ML-r2SCAN with HSE06 band edges gives a vacant gold site in MgAu2SnS4 (P-4, no. 81) (growth conditions giving the lowest defect formation energy) (remark: further charges may be stable) a formation energy with Fermi level in mid gap of 0.6 eV. ML-r2SCAN with HSE06 band edges gives a silicon-on-gallium substitution in Ga3ScO6 (R-3, no. 148) (growth conditions giving the lowest defect formation energy) (remark: further charges may be stable) a formation energy with Fermi level in mid gap of -0.2 eV. ML-r2SCAN with HSE06 band edges gives interstitial Lu in GdLuO3 (Pnma) (in the growth that favours it most) (remark: further charges may be stable) a formation energy with Fermi level in mid gap of 2.9 eV. ML-r2SCAN+rVV10 with HSE06 band edges predicts that Cd on Se's site in Ba4Cd3Se6S3 (P-3) (in the growth that favours it most) (remark: further charges may be stable) has a formation energy with Fermi level in mid gap of 1.8 eV. ML-r2SCAN+rVV10 with HSE06 band edges predicts that an antimony-on-germanium substitution in Ge2PtS6 (C2/m, no. 12) (growth conditions giving the lowest defect formation energy) (remark: further charges may be stable) has a formation energy with Fermi level in mid gap of 0.5 eV. ML-r2SCAN with HSE06 band edges predicts that the hydrogen interstitial in Sr3Mg2Ag2As4 (P-3m1, no. 164) (growth conditions giving the lowest defect formation energy) (remark: further charges may be stable) has a formation energy with Fermi level in mid gap of 0.9 eV. ML-r2SCAN with HSE06 band edges gives F on O's site in Cd4OS3 (Pmn21) (in the growth that favours it most) (remark: further charges may be stable) a formation energy with Fermi level in mid gap of -0.4 eV. an ML model of the study of a defect (r2SCAN+rVV10, against HSE06's band edges) predicts that a germanium-on-sulfur substitution in Ag2CdSnSe2S2 (C2, no. 5) (remark: further charges may be stable) has a defect's formation energy in mid-gap, under the growth that favours it of 2.4 eV. ML-r2SCAN with HSE06 band edges gives a carbon-on-nitrogen substitution in AlN (F-43m, no. 216) (growth conditions giving the lowest defect formation energy) (remark: further charges may be stable) a formation energy with Fermi level in mid gap of 2.0 eV. an ML model of the study of a defect (r2SCAN, against HSE06's band edges, with one trapped carrier's self-interaction removed) gives a lead-on-lanthanum substitution in La3Ga5O12 (Ia-3d, no. 230) (remark: further charges may be stable) a defect's formation energy in mid-gap, under the growth that favours it of 0.9 eV. an ML model of the study of a defect (r2SCAN+rVV10, against HSE06's band edges) predicts that the hydrogen interstitial in InAs (P63mc, no. 186) (remark: further charges may be stable) has a defect's formation energy in mid-gap, under the growth that favours it of 1.6 eV. ML-r2SCAN+rVV10 with HSE06 band edges predicts that a cesium-on-sodium antisite in CsNa2Sb (Fm-3m, no. 225) (growth conditions giving the lowest defect formation energy) (remark: further charges may be stable) has a formation energy with Fermi level in mid gap of 0.5 eV. ML-r2SCAN+rVV10 with HSE06 band edges gives a vacant gold site in Sr2AuSb (Fm-3m, no. 225) (growth conditions giving the lowest defect formation energy) (remark: further charges may be stable) a formation energy with Fermi level in mid gap of 0.3 eV. ML-r2SCAN with HSE06 band edges predicts that Ni on In's site in In2TiO5 (Pnma) (in the growth that favours it most) (remark: further charges may be stable) has a formation energy with Fermi level in mid gap of 1.3 eV. ML-r2SCAN with HSE06 band edges predicts that Al on Zr's site in BaZrO3 (I4/mcm) (in the growth that favours it most) (remark: further charges may be stable) has a formation energy with Fermi level in mid gap of 0.3 eV. an ML model of the study of a defect (r2SCAN, against HSE06's band edges) predicts that the hydrogen interstitial in Zr15TiO32 (P1, no. 1) (remark: further charges may be stable) has a defect's formation energy in mid-gap, under the growth that favours it of 0.4 eV. ML-r2SCAN with HSE06 band edges gives F on Te's site in CoGeTe (Pbca) (in the growth that favours it most) (remark: further charges may be stable) a formation energy with Fermi level in mid gap of 2.3 eV. ML-r2SCAN with HSE06 band edges gives a fluorine-on-oxygen substitution in Sn2O(SO4) (P-421c, no. 114) (growth conditions giving the lowest defect formation energy) (remark: further charges may be stable) a formation energy with Fermi level in mid gap of 0.7 eV. ML-r2SCAN with HSE06 band edges gives interstitial H in GaVO4 (Pmm2) (in the growth that favours it most) (remark: further charges may be stable) a formation energy with Fermi level in mid gap of -0.3 eV. ML-r2SCAN+rVV10 with HSE06 band edges gives S on P's site in P (Cmce) (in the growth that favours it most) (remark: further charges may be stable) a formation energy with Fermi level in mid gap of 1.4 eV. an ML model of the study of a defect (r2SCAN, against HSE06's band edges) predicts that the strontium interstitial in ZnTiO3 (R-3, no. 148) (remark: further charges may be stable) has a defect's formation energy in mid-gap, under the growth that favours it of 3.5 eV. ML-r2SCAN with HSE06 band edges predicts that a native tantalum interstitial in Ca4Ta3SbO14 (Cm, no. 8) (growth conditions giving the lowest defect formation energy) (remark: further charges may be stable) has a formation energy with Fermi level in mid gap of 2.0 eV. ML-r2SCAN+rVV10 with HSE06 band edges predicts that Cd vacancy in Cd4Te3S (Pmn21) (in the growth that favours it most) (remark: further charges may be stable) has a formation energy with Fermi level in mid gap of 1.4 eV. ML-r2SCAN with HSE06 band edges gives a vacant lanthanum site in LaCuS2 (Pnma, no. 62) (growth conditions giving the lowest defect formation energy) (remark: further charges may be stable) a formation energy with Fermi level in mid gap of 1.2 eV.